According to ML-r2SCAN+U+rVV10, gallium calcium fluoride (GaCaF₄) [C2/m] has a vibrational free energy (200 K) of 33.3 meV/atom. At the ML-r2SCAN level, GaZnB₃O₇ [P-3m1] shows a vibrational free energy (200 K) of 104.0 meV/atom.